Estimated by a model fitted to DFT

4H-carborundum (P63mc), substitutional Ge on the C site neighboring substitutional vanadium on the Si site / ML-estimated hybrid DFT (HSE06) / binding energy Eb (positive means attraction) for (Ge(C)–vanadium(Si))⁺² formed from Ge(C)⁺¹ + vanadium(Si)⁺¹: 0.58 eV
alpha-quartz SiO2 (P3221), extra C atom between lattice sites as a nearest neighbour of an empty O lattice site / ML-HSE06 / complex binding energy with E_F at mid-gap: 2.25 eV
α-SnO (P4/nmm), one Sb atom in place of a host Sn atom and Ba occupying one Sn site side by side / surrogate HSE06 / binding energy (positive if they attract) (Fermi level at mid-gap): 0.04 eV
β-Si3N4, complex of substitutional Cd on the Si sublattice and interstitial Cr / ML-HSE06 / binding energy of the complex formed via Cd_Si(-1) + Cr_i(+2) → Cd_Si–Cr_i(+1): 2.67 eV
germanium, As_Ge substitution next to Te in place of one Ge atom / ML-predicted HSE06 / binding energy when E_F lies at the conduction band's bottom: 0.29 eV
wurtzite GaN, interstitial F next to interstitial N / ML-predicted HSE06 / binding energy (positive if they attract) (between neutral defects): 2.4 eV
wurtzite AlN (P6₃mc, no. 186), strontium replacing aluminum next to interstitial vanadium / ML-estimated HSE06 / binding energy of the complex for Sr_Al⁻¹ + vanadiumᵢ⁺³ ⇌ (Sr_Al–vanadiumᵢ)⁺² (positive means attraction): 2.27 eV
h-BN, nearest-neighbour configuration of one Cl atom in an interstitial position and Ga occupying one N site / ML-estimated HSE06 / energy released by the reaction Ga_N(0) + Cl_i(0) → Ga_N–Cl_i(0): 2.86 eV
Hf0.5Zr0.5O2 in hafnia's polar orthorhombic form, with Hf and Zr in alternate (001) planes, P at a site normally held by Zr and substitutional Ge on the Hf site on neighbouring sites / ML-estimated HSE06 / association energy for Ge_Hf(+1) + P_Zr(+1) → Ge_Hf–P_Zr(+2): 0.6 eV
monoclinic ZrO2 (P21/c), nearest-neighbor pair of a Co_i interstitial and Sc replacing a Zr atom / ML-estimated HSE06 / energy lowering upon pairing, Sc_Zr(-1) + Co_i(+2) → Sc_Zr–Co_i(+1): 0.72 eV
zircon-type ZrSiO4, nearest-neighbour configuration of the Be-on-Zr substitution and a single O atom replacing Zr / ML-HSE06 / binding energy of the pair in charge state -4: -0.32 eV
β-Ga2O3, La occupying one Ga site adjacent to substitutional Cd on the Ga site / ML-HSE06 / complex binding energy for total charge -1: 0.06 eV
zinc-blende AlAs (F-43m), nearest-neighbour pair of one P atom in place of a host Al atom and one Cl atom in place of a host As atom / estimated HSE06 / fixed-charge binding energy for Cl_As(+2) + P_Al(0) → Cl_As–P_Al(+2): 1.4 eV
zinc-blende ZnS, F_S-Ga_Zn complex / ML-estimated HSE06 / binding energy (positive if they attract) (F_S(-1) + Ga_Zn(+1) → F_S–Ga_Zn(0)): 1.31 eV
diamond cubic Si, palladium on the silicon site beside palladium replacing a silicon atom / ML-estimated HSE06 / association energy for Pd_Si(0) + Pd_Si(0) → Pd_Si–Pd_Si(0): 1.27 eV
rutile SnO2, Cu_Sn-Sn_O complex / ML-estimated HSE06 / binding energy (positive if they attract) (Cu_Sn(-1) + Sn_O(+2) → Cu_Sn–Sn_O(+1)): 5.7 eV
anatase TiO2, Nb at a Ti site paired with a Se_O substitution / ML-predicted HSE06 / energy gain upon Nb_Ti(+1) + Se_O(+6) + h⁺ → Nb_Ti–Se_O(+8): -0.63 eV
tetragonal SrTiO3, Si on the Sr sublattice adjacent to the Fe_Ti substitutional defect / surrogate HSE06 / fixed-charge binding energy (q = -2): 0.18 eV
zinc-blende GaP, Lu replacing a Ga atom next to Si on the Ga site / ML-HSE06 / Fermi-level-dependent binding energy at mid-gap: 0.09 eV
zinc-blende GaAs (F-43m), B_Ga substitution paired with phosphorus in place of one gallium atom / ML-HSE06 / energy released by the reaction B_Ga(0) + P_Ga(+2) → B_Ga–P_Ga(+2): -0.04 eV
θ-Al2O3, interstitial F next to interstitial Fe / surrogate HSE06 / binding energy of the -1 complex: 0.4 eV
rhombohedral LaAlO3 (R-3c), P occupying one Al site paired with Si at a site normally held by Al at nearest-neighbour distance / surrogate HSE06 / binding energy (positive if they attract) (P_Al(-1) + Si_Al(+1) → P_Al–Si_Al(0)): 0.21 eV
c-In2O3, Ba_In-Ga_In pair / surrogate HSE06 / binding energy of the complex formed via Ba_In(+1) + Ga_In(0) → Ba_In–Ga_In(+1): 0.72 eV
rutile GeO2 (P42/mnm), Ti substituting for Ge directly beside an interstitial K atom / ML-estimated HSE06 / binding energy (positive if they attract) (Fermi level at mid-gap): 0.13 eV
zinc-blende BAs, arsenic atom occupying a boron site paired with gallium in place of one boron atom / estimated HSE06 / stabilization energy of the pair in As_B(+1) + Ga_B(0) → As_B–Ga_B(+1): 0 eV
hafnon, HfSiO4, As on Hf's site next to Ti on Hf's site / ML-HSE06 / binding energy (positive if they attract) (As_Hf(-1) + Ti_Hf(0) → As_Hf–Ti_Hf(-1)): 0.23 eV
monoclinic HfO2, barium replacing a hafnium atom next to a manganese atom at an interstitial site / ML-estimated HSE06 / binding energy (positive if they attract) (between neutral defects): 4.51 eV
wurtzite ZnO, nearest-neighbor pair of a vacant O site and P in place of one O atom / ML-predicted HSE06 / fixed-charge binding energy for P_O(+1) + v_O(+2) → P_O–v_O(+3): -0.38 eV
zinc-blende SiGe (F-43m), sulfur replacing a germanium atom beside boron substituting for germanium, an ordered alloy / ML-predicted HSE06 / energy lowering upon pairing, B_Ge(-1) + S_Ge(+1) → B_Ge–S_Ge(0): 0.28 eV
bixbyite Y2O3, substitutional La on the Y site in the first coordination shell of a single Cl atom replacing O / ML-HSE06 / pair binding energy (Cl_O(-1) + La_Y(-1) → Cl_O–La_Y(-2)): 0.24 eV
zinc-blende GaSb (F-43m), one Al atom in place of a host Ga atom directly beside a single Be interstitial / ML-HSE06 / binding energy for Al_Ga(0) + Be_i(0) → Al_Ga–Be_i(0): 0.16 eV
InGaZnO4 (P2/m), S on O's site next to Zr on Zn's site, an ordered alloy / ML-estimated HSE06 / energy lowering upon pairing, S_O(0) + Zr_Zn(+2) → S_O–Zr_Zn(+2): -0.17 eV